Machine-learning estimates, not calculations

film of cubic ZnS (110) on tetragonal Dy2O2Te (101) by surrogate r2SCAN+rVV10 -> work per unit area to separate the interface into two free surfaces 0.62 J m-2